Machine-learning estimates, not calculations

Ti atom at an interstitial site [+4] in GaN (P63mc) (wurtzite) was studied in ML-r2SCAN, where its kinetic barrier to long-range diffusion equals 1.68 eV.
Within estimated HSE06, a Ni atom occupying a Si site next to a V_Si vacancy in 3C-SiC (remark: shallow levels aren't counted) is found to have a position of the -1/-2 level above the VBM of 1.82 eV.